Machine-learning estimates, not calculations

{"compound": "4H-SiC", "system": "Cl occupying one C site in the first coordination shell of N substituting for C", "method": "ML-predicted HSE06", "remark": "shallow levels aren't counted", "transition level above valence band (+4/+3) [eV]": 1.23}
{"compound": "monoclinic HfO2", "space_group": "P21/c", "system": "complex of manganese at a hafnium site and an extra, interstitial hydrogen atom", "method": "surrogate HSE06", "remark": "shallow levels aren't counted", "thermodynamic charge transition level (-1/-2) from the valence band [eV]": 4.47}
{"compound": "anatase (TiO2)", "system": "Ge at a Ti site beside substitutional Ca on the Ti sublattice", "method": "surrogate HSE06", "remark": "shallow levels aren't counted", "transition level above valence band (0/-2) [eV]": 1.33}
{"compound": "monoclinic ZrO2", "system": "Ga substituting for Zr paired with Mn in place of one Zr atom", "method": "surrogate HSE06", "remark": "shallow levels aren't counted", "+2/+1 ionization level above the VBM [eV]": 0.47}